To the reader: each result here is what a machine-learned model estimates the named functional would give, not a calculation or measurement. Some random noise has been added.

This section concerns phosphorus on a host lattice site at the junction of YGe and Si(110) (remark: an idealized interface), whose segregation energy (minimum dopant energy over interface sites minus its energy within the semiconductor) in ML-r²SCAN is about -1.1 eV.
In ML-r²SCAN, the solute segregation energy (energy with the dopant at its preferred interface site less that with it in the semiconductor) associated with a single scandium interstitial placed at the Cd (hcp)-on-Si(110) interface (remark: an idealized interface) is about -2.1 eV.
The value we adopt for the ML-r²SCAN interfacial segregation energy of the S_Si substitutional defect at the plane of contact between Ca5Ge3 and SiGe(110) (remark: an idealized interface) is -2.7 eV.
The entry for the Ir(111)/anti-CdI2-structured Ta2C(0001) interface after the addition of 1/3 ML of sulfur (remark: this method has passed no lab check, and failed one on pairs that react) records the ML-r2SCAN+rVV10 relaxed work of separation (cost per unit area of detaching the film, with the impurity on the more favourable face) as 1.58 J/m^2.
With the ML-HSE functional, the binding energy (positive if they attract) (between neutral defects) for Ru on Si's site next to Ti on Si's site in diamond cubic Si (Fd-3m) works out to 1.2 eV.
The ML-HSE result for the E_bind for neutral defects (energy released on pairing) of the complex formed by Au at the Ge position and Ca at the Si position in zinc-blende Si0.5Ge0.5 (ordered alloy structure) is 1.7 eV.
At the ML-r²SCAN level, the relaxed separation work (lower of the values for leaving the impurity on the film or on the substrate) for the V(110)/Zr-terminated 211 MAX-structured Zr2SnC(0001) interface after the addition of oxygen at a dose of 8.2e14 cm^-2 (remark: not checked against measurements) is 2.7 J/m^2.
In ML-r²SCAN, the interface segregation energy (lowest-energy interface site minus semiconductor bulk site) associated with the MoSi2/Ge(111) heterointerface hosting a single magnesium atom replacing Ge (remark: an idealized interface) is -1.2 eV.
Q: What is the ML-r²SCAN film-substrate work of separation (including relaxation, with the impurity remaining on the surface where it is more stable) for a film of Pb(111) on Ti-terminated Mn5Si3-structured Ti5Si3(10-11) with silicon impurities at 2.5e14 cm⁻² at the interface (remark: not checked against measurements)? A: 1.4 J/m^2.
We report the ML-HSE pairing energy (neutral defects, positive = bound) for Ru on Si's site next to interstitial Zr in diamond cubic Si (Fd-3m) as 2.0 eV.
For a system consisting of Pd(111) on SiO2(101) (α-cristobalite type) with a sheet density of 1.2e15 fluorine atoms per cm² where the two meet (remark: not checked against measurements), the ML-r²SCAN relaxed film-substrate work of separation is 0.6 J/m^2.
The ML-HSE data give the E_b (positive if bound) for neutral defects for a Ni–W defect pair (Niᵢ–Wᵢ) in zincblende Si₀.₅Ge₀.₅ (modeled as an ordered alloy) as about 0.9 eV.
The ML-r²SCAN relaxed film-substrate work of separation for HfO2(-111) (baddeleyite type) covered first with boron at 9.9 atoms per nm² and then with TiAl(101) (remark: not checked against measurements) is 0.9 J/m^2.
The binding energy (positive if they attract) (between neutral defects) obtained with ML-HSE for Ba_{Ge}–C_{i} in α-germanium is 1.59 eV.
In this work, the segregation energy (negative when the best interface site is more stable than a site inside the semiconductor) for the copper interstitial at the interface between K (bcc) and Si(111) (remark: an idealized interface) at the ML-r²SCAN level is -1.1 eV.
For Ni(111) deposited over manganese at a dose of 1.5e15 cm^-2 on X2 oxyorthosilicate-structured Y2SiO5(-111) (remark: not checked against measurements), the interfacial work of separation (both surfaces relaxed, impurity retained by the one that binds it more strongly) at the ML-r²SCAN level of theory is 2.0 J/m^2.
Within the ML-r²SCAN approximation, the bulk-to-interface segregation energy for a substitutional arsenic atom located at the Si(111)/TaRu boundary (remark: an idealized interface) takes the value -0.75 eV.
When a monovacancy with one Mg and two Zn substituted in its first shell in diamond-cubic Ge (Fd-3m) is treated with ML-HSE, the overall cluster binding energy (all species neutral, positive when more stable than the fully separated parts) is about 3.1 eV.
